# Properties predicted by machine learning for known or invented materials

Within ML-r2SCAN+U, the (010) face of Mn8CoCa8Si7O32 (space group No. 8) (from the bulk band edges) is found to have an ionization potential (IP) of 4.74 eV.
Within ML-HSE06, Al5O3F9 (space group No. 24) is found to have a predicted energy gap of 7.77 eV.
Within ML-r2SCAN, Rh and Ca on each other's sites in Ca-Rh-Ga compound Ca6RhGa2 (space group No. 189) (charge: 0) is found to have a formation energy of a pair of neighbouring anti-site defects of 2.42 eV.
Within ML-r2SCAN+rVV10 with HSE06 band edges, Ir(111) on YF3(111) (β-YF3 structure) is found to have an Ec − EF at the interface of 4.87 eV.
TiTaMo6 (space group P4/mmm) was studied in ML-r2SCAN, where its ωp equals 7.13 eV.
Within ML-r2SCAN, quasi-harmonic to first order, yttrium manganese silicide (Y2Mn3Si5) (space group No. 72) is found to have a r2SCAN-calculated average linear thermal expansivity at T = 300 K of 11.5 ppm/K.
R-3m Ba2NF(10-14) on R-3c LaAlO3(0001) was studied in ML-r2SCAN+rVV10 (remark: this method failed a lab check), where its work of separation equals 1.01 J m-2.
The (131) surface of La3RhC4 (space group C2/m) was studied in ML-r2SCAN, where its work function φ equals 2.58 eV.
cubic barium selenide (100) grown on cubic gallium nitride (110) was studied in ML-r2SCAN+rVV10 (remark: this method failed a lab check), where its work of separation equals 0.72 J m-2.
Within ML-HSE06 + SOC, the interface of gallium arsenide with AlAs0.3125Sb0.6875, (001) orientation, at the in-plane lattice constant of GaAs (remark: this method failed a lab check) is found to have a conduction-band offset (AlAs0.3125Sb0.6875 minus GaAs) of -0.01 eV.
Within ML-r2SCAN, the Cr-Ir-Pd compound CrIrPd2 (space group No. 123) (remark: without LO-TO splitting) is found to have a highest phonon wavenumber at q = 0 (without LO–TO splitting) of 229 1/cm.
Within ML-r2SCAN, Mg3Y4Ba2Si4P2 (space group No. 127) is found to have a formation energy per atom of -0.86 eV per atom.
Within ML-r2SCAN, quasi-harmonic to first order, Co2Ni3Ir (space group Cmmm) is found to have a r2SCAN-calculated average linear thermal expansivity at T = 300 K of 10.6 ppm/K.
Within ML-r2SCAN with hybrid band edges, the gallium arsenide/Sc0.7Al0.3O1.5 interface (remark: a learned potential made the glass; this method failed a lab check) is found to have a ΔEc (Sc0.7Al0.3O1.5 minus GaAs) of 2.18 eV.
Within ML-r2SCAN+rVV10, a-Si:H (30 at.% H, mass density 1.983 g cm⁻³) (remark: a learned potential made the glass) is found to have an energy of formation of 0.21 eV per atom.
a-Si21.1Mg15.5Ti4.1O46.3N13.1 was studied in ML-r2SCAN (remark: a learned potential made the glass), where its predicted electronic band gap taking tail states into account equals 2.45 eV.
Within ML-r2SCAN, the (11-1) face of scandium titanium nitride (ScTi5N4) (space group No. 12) is found to have a work function φ of 3.28 eV.
Within ML-r2SCAN with HSE06 band edges, sulfur-site nitrogen in gallium sulfide (Ga2S3) (space group No. 44) (in the growth that favours it most) (remark: further charges may be stable) is found to have an energy of defect formation with the Fermi level at the gap centre of 1.41 eV.
Within ML-r2SCAN+rVV10 with HSE06 band edges, the gallium (010)–1L-α-In2Se3 (tetrahedral indium down) interface (remark: this method failed a lab check) is found to have an Ec − EF at the interface of 0.32 eV.
Within ML-RPBE, the (010) face of Ca-Na-Al compound Ca2Na9Al3 (space group No. 15) is found to have an O adsorption energy (RPBE) of -1.88 eV.
Within ML-r2SCAN+rVV10 with HSE06 band edges, hexagonal beryllium (0001) on scheelite calcium tungstate (001), lattice match 2 (remark: this method failed a lab check) is found to have an Ec − EF at the interface of 0.95 eV.
Ti3C2Bi (space group No. 194) was studied in ML-r2SCAN, where its K0 equals 151 GPa.
Within ML-r2SCAN, NiRbIO6 (space group No. 149) is found to have a r2SCAN-calculated ε_inf of 4.29.
Within ML-r2SCAN with HSE06 band edges, LaOs2 on 3C-SiC(110) (remark: this method failed a lab check) is found to have an Ec − EF at the interface of 0.49 eV.